According to ML-r²SCAN, NiIn2GeO6 [R3, No. 146] has a bulk modulus B0 of 189 GPa.
At the ML-r²SCAN level, the Sr–Ag antisite pair in BaSr7Ag8H24 [Pnma, No. 62] (charge: 0) shows an E_f (close antisite pair) of 2.3 eV.
According to ML-r2SCAN+U, FeMo(BO3)2 [R-3, No. 148] has a predicted band-gap energy of 1.7 eV.
According to ML-r2SCAN+rVV10, Xe(111) on a BeO(0001)A substrate (remark: this method failed a lab check) has a work of separation W_sep of 0.2 J/m^2.
According to ML-r²SCAN, amorphous Si24.8B8.4La4.8Al2O35.4N24.6 (remark: a learned potential made the glass) has a static dielectric constant ε0 of 8.
According to ML-r2SCAN+rVV10, amorphous C31Ge57N12 at 3.075 g/cm³ (remark: a learned potential made the glass) has an elastic modulus (E) of 226 GPa.
According to ML-HSE06, Mn5Ga4Co6Rh [P6_3/mmc, No. 194] has a predicted band-gap energy of 0.0 eV.
According to an ML model of a learned potential, amorphous As45Ge15S19Te21 has a density of 4.4 g/cm³.
At the ML-r2SCAN+rVV10 level, a neutral Zn vacancy in CdZnSe2 [P-4m2] (Zn-rich) shows a ΔEf of 3.7 eV.
At the ML-r2SCAN+rVV10 level, NaCd2Si4Sb4As5 [P2_1/m, No. 11] shows a hole effective mass mh* of 0.5 mₑ.
According to ML-r2SCAN+rVV10, CsAuCl3(001) on a CuSbS2(001) substrate (remark: this method failed a lab check) has a work of separation W_sep of 0.2 J/m^2.
According to ML-r²SCAN, La3Ni4Ge4 [I-43m] has a plasma energy ħω_p of 2.4 eV.
At the ML-r2SCAN+U level, LaCu2Mo2O8 [P-1, No. 2] shows a rigidity modulus of 36 GPa.
According to ML-r2SCAN+rVV10 with HSE06 band edges, PbF2(110) deposited on SiO2(110) (I-42d), coincidence cell 2 has an Ev(PbF2) - Ev(SiO2) of 1.5 eV.
At the ML-r2SCAN+rVV10 level, Cr2WS5 [P-3, No. 147] shows an enthalpy of formation of -0.9 eV atom⁻¹.
At the ML model of the study of a defect (r2SCAN+rVV10, against HSE06's band edges) level, a H interstitial defect in La10Y5Sc3In2S30 [P2_1/c, No. 14] (remark: further charges may be stable) shows an energy of formation of the defect with the Fermi energy at the gap centre, in the growth limit that favours it of 1.1 eV.
At the ML-r2SCAN+rVV10 level, amorphous Si70Ni18La12 oxide (remark: a learned potential made the glass) shows a ΔEf of -2.9 eV atom⁻¹.
According to ML-r2SCAN+rVV10, amorphous germanium-tellurium-selenium (14 at.% Ge, 47 at.% Te and 39 at.% Se) (remark: a learned potential made the glass) has an elastic modulus (E) of 17 GPa.
At the ML-HSE06 + SOC level, the InP0.6875As0.3125/Al0.8125In0.1875P interface, pseudomorphic on InP(110) (remark: this method failed a lab check) shows an Ec(In0.1875Al0.8125P) - Ec(InAs0.3125P0.6875) of 0.3 eV.
According to ML-r2SCAN+rVV10 with HSE06 band edges, Ta2Se/1L PdSe2 (remark: this method failed a lab check) has a Schottky barrier to the conduction band of 0.6 eV.
According to ML-r2SCAN+rVV10, the (001) surface plane of Cs2Ni33Ge15 [P4/mmm, No. 123] has an E_surf of 0.3 J/m^2.
According to ML-r²SCAN, Mg3TeO6 [R-3] has an isotropic average of the lattice thermal conductivity tensor at room temperature without isotopic disorder (phonon Boltzmann equation, r2SCAN meta-GGA) of 8 W/mK.
At the ML-HSE06 level, AgInGa14O24 [P1, No. 1] shows a predicted band-gap energy of 1.9 eV.
At the ML-r²SCAN level, V2Ga5 on top of ZnSe(001) shows an interfacial energy σ of 1.0 J/m^2.